Estimated by a model fitted to DFT

When polar orthorhombic hafnia-structured zirconia(210) with a cerium(001) overlayer is calculated with ML-predicted r2SCAN+rVV10 (remark: this method failed a lab check: a work of adhesion's change between two substrates), the separation work is 1.95 J m⁻².

When I-4 Zr3Te(100) on P4/nmm InBi(001) is calculated with ML-predicted r2SCAN+rVV10, the ideal work of separation (W$_{sep}$) is 1.94 J m⁻².

When B2 YAg(100) covered by hexagonal Nb$_3$Te$_4$(10-10) is calculated with ML-predicted r2SCAN+rVV10, the ideal work of separation (W$_{sep}$) is 2.16 J m⁻².

We ran ML-predicted r2SCAN+rVV10 on tetragonal iron trigallide (001) covered by cubic PmPo(100) (remark: this method failed a lab check: work of separation) and found that its ideal work of separation (W$_{sep}$) is 1.57 J m⁻².

We ran ML-predicted r2SCAN+rVV10 on antiperovskite Ti$_3$AlN(110) covered by rutile iridium oxide (101) and found that its ideal work of separation (W$_{sep}$) is 6 J m⁻².

We ran ML-predicted r2SCAN+rVV10 on P4mm BaTiO3(100) on P213 ZrOS(100) and found that its ideal work of separation (W$_{sep}$) is 2.17 J m⁻².

We ran ML-predicted r2SCAN+rVV10 on Pnma Ir3Si4(100) on Cmc21 Ge2ON2(110) (remark: this method failed a lab check: work of separation) and found that its ideal work of separation (W$_{sep}$) is 2.35 J m⁻².

When Fm-3m Ni(100) on P213 RuSi(100) is calculated with ML-predicted r2SCAN+rVV10 (remark: this method failed a lab check: work of separation), the ideal work of separation (W$_{sep}$) is 4.35 J m⁻².

When orthorhombic bismuth metasilicate (100) covered by marcasite-type copper diselenide (010) is calculated with ML-predicted r2SCAN+rVV10 (remark: this method failed a lab check: work of separation), the ideal work of separation (W$_{sep}$) is 0.38 J m⁻².

We ran ML-predicted r2SCAN+rVV10 on Fm-3m Ir(111) on P63/mmc Be(0001) and found that its ideal work of separation (W$_{sep}$) is 5.24 J m⁻².

We ran ML-predicted r2SCAN+rVV10 on tetragonal zirconium monosulfide (001) covered by tetragonal Hf$_3$Ge$_2$(110) and found that its ideal work of separation (W$_{sep}$) is 1.74 J m⁻².

We ran ML-predicted r2SCAN+rVV10 on hafnium oxide (010) (Pbca) covered by β-W(100) (remark: this method failed a lab check: work of separation) and found that its ideal work of separation (W$_{sep}$) is 2.91 J m⁻².

We ran ML-predicted r2SCAN+rVV10 on cubic strontium oxide (100) covered by orthorhombic OsAs$_2$(010) and found that its ideal work of separation (W$_{sep}$) is 0.51 J m⁻².

When dimolybdenum carbide (111) with a gold(111) overlayer is calculated with ML-predicted r2SCAN+rVV10 (remark: this method has passed no lab check, and failed one on pairs that react), the separation work is 2.79 J m⁻².

When P63/mmc Nb4AlC3(0001) on I41/amd Sn(101) is calculated with ML-predicted r2SCAN+rVV10, the ideal work of separation (W$_{sep}$) is 3.12 J m⁻².

When I4/mcm Hf2Ge(101) on Pnnm RuAs2(010) is calculated with ML-predicted r2SCAN+rVV10 (remark: this method failed a lab check: work of separation), the ideal work of separation (W$_{sep}$) is 2.73 J m⁻².